Cd1 Mn3 O8 Pb4 (space group C2, #5), at 300 K / ML-r2SCAN+U / phonon thermal conductivity of the isotopically pure crystal: 1.84 W/(m K)
Ca2 O1 Se1 (space group Pmmn, #59) / ML-r2SCAN / direction-averaged phonon thermal conductivity of the isotopically pure crystal at room temperature from the Boltzmann transport equation with r2SCAN: 5.9 W/(m K)
Ca2 O3 Ra1 (space group P-3m1, #164) / ML-r2SCAN / direction-averaged phonon thermal conductivity of the isotopically pure crystal at room temperature from the Boltzmann transport equation with r2SCAN: 2.85 W/(m K)
Al5 B3 Eu5 F10 O12 (space group R-3c, #167), at 300 K / ML-r2SCAN / phonon thermal conductivity of the isotopically pure crystal: 2.24 W/(m K)
Sr3Sb2MoO9 (space group P63/mmc), at 300 K / ML-r2SCAN / phonon thermal conductivity of the isotopically pure crystal: 1.59 W/(m K)
Al1 As1 Si4 (space group P3m1, #156), at 300 K / ML-r2SCAN+rVV10 / phonon thermal conductivity of the isotopically pure crystal: 63 W/(m K)
In5P3S3 (space group Pmm2), at 300 K / ML-r2SCAN+rVV10 / phonon thermal conductivity of the isotopically pure crystal: 6.3 W/(m K)
SrCuO2(O2) (space group P-1), at 300 K / ML-r2SCAN+U / phonon thermal conductivity of the isotopically pure crystal: 4.0 W/(m K)
CaNi2O4 (space group P21/m), at 300 K / ML-r2SCAN+U / phonon thermal conductivity of the isotopically pure crystal: 10.0 W/(m K)
Al3 Br1 O12 Rb4 Si3 (space group P-43n, #218), at 300 K / ML-r2SCAN / phonon thermal conductivity of the isotopically pure crystal: 1.89 W/(m K)
Cd1 Mg1 Se2 (space group I-42d, #122), temperature: 300 / ML-r2SCAN+rVV10 / direction-averaged phonon thermal conductivity of the isotopically pure crystal at room temperature from the Boltzmann transport equation with r2SCAN: 5.7 W/(m K)
praseodymium oxyiodide (space group P4/nmm, #129), at 300 K / ML-r2SCAN+rVV10 / phonon thermal conductivity of the isotopically pure crystal: 6.0 W/(m K)
Rb9Al4As7 (space group P-1), temperature: 300 / ML-r2SCAN+rVV10 / direction-averaged phonon thermal conductivity of the isotopically pure crystal at room temperature from the Boltzmann transport equation with r2SCAN: 0.42 W/(m K)
Zr2TiPt4Sb4 (space group I-42m), at 300 K / ML-r2SCAN / phonon thermal conductivity of the isotopically pure crystal: 9.6 W/(m K)
O4 Sn1 Ti1 (space group Cm, #8), at 300 K / ML-r2SCAN / phonon thermal conductivity of the isotopically pure crystal: 9.3 W/(m K)
Ca11Mn5Ge2O22 (space group P63), at 300 K / ML-r2SCAN+U / phonon thermal conductivity of the isotopically pure crystal: 1.89 W/(m K)
Ca3 Ir1 O5 (space group Pmma, #51), at 300 K / ML-r2SCAN / phonon thermal conductivity of the isotopically pure crystal: 5.1 W/(m K)
ThTa2O7 (space group C2/m), at 300 K / ML-r2SCAN / phonon thermal conductivity of the isotopically pure crystal: 3.6 W/(m K)
bismuth stannate (space group Pmma, #51), at 300 K / ML-r2SCAN / phonon thermal conductivity of the isotopically pure crystal: 1.98 W/(m K)
Bi2 Ca1 K2 Nb4 O15 (space group Cmc21, #36) / ML-r2SCAN / direction-averaged phonon thermal conductivity of the isotopically pure crystal at room temperature from the Boltzmann transport equation with r2SCAN: 1.43 W/(m K)
Fe3(AsO4)2·8H2O (space group C2/m, #12), at 300 K / ML-r2SCAN+U+rVV10 / phonon thermal conductivity of the isotopically pure crystal: 3.6 W/(m K)
Mn1 O4 Ti1 (space group P-421m, #113), at 300 K / ML-r2SCAN+U / phonon thermal conductivity of the isotopically pure crystal: 11.7 W/(m K)
CaAcGaO4 (space group P212121) / ML-r2SCAN / direction-averaged phonon thermal conductivity of the isotopically pure crystal at room temperature from the Boltzmann transport equation with r2SCAN: 2.26 W/(m K)
Li2 Se3 Si1 (space group Cmc21, #36) / ML-r2SCAN / direction-averaged phonon thermal conductivity of the isotopically pure crystal at room temperature from the Boltzmann transport equation with r2SCAN: 3.7 W/(m K)